ML estimates for materials that may not exist (not calculations):

We ran ML-HSE06 on beta-Cd3TeO6 and found that its predicted E_gap is 2.46 eV.
We ran ML-PBEsol on BeTi5P3N2 (I4/m) and found that its predicted E_gap is 0.00 eV.